# Machine-learning estimates for possibly hypothetical materials (not simulated directly)

compound	space group	case	theory	remark	result
Hf2MnMg6	C2/m	-	ML-r²SCAN	-	estimated band gap 0.0 eV
Ge5O9	F-43m	-	ML-r²SCAN+U	-	shear modulus 49 GPa
NaHoO2	P21/c	-	ML-r²SCAN	-	mean electron effective mass 0.4 electron masses
amorphous 50La2O3·50Na2O	-	-	ML-r²SCAN+rVV10	a learned potential made the glass	Young's modulus 54 GPa
I41/amd Mo2N(100) on R-3 ZnGeO3(0001)	-	-	ML-r²SCAN+rVV10 with HSE06 band edges	this method failed a lab check	electron barrier 0.3 eV
Rb5O2F	Cmcm	-	ML-r²SCAN+U	without LO-TO splitting	highest zone-center phonon frequency 338 cm⁻¹
CoB2C5N	Amm2	-	ML-HSE06	-	estimated band gap 0.4 eV
film of Au (111) on ThO2 (110)	-	-	ML-r²SCAN+rVV10 with HSE06 band edges	this method failed a lab check	electron barrier 4.0 eV
Zn2OSe	I-42d	Se vacancy	ML-HSE06	further charges may be stable	transition level above valence band (+1/0) 1.5 eV
TaWN	P4/nmm	V_{N} migration, path: the easiest	ML-r²SCAN on a learned potential's paths	-	migration barrier 3.1 eV
Y2Ge3N6	Fdd2	(011) surface plane	ML-r²SCAN	-	surface energy 1.6 J/m²
Al0.5625Ga0.4375N/In0.3125Al0.5Ga0.1875N on Al0.5Ga0.5N(0001)	-	-	ML-HSE06+SOC	this method failed a lab check	hole barrier from the first layer into the second -0.5 eV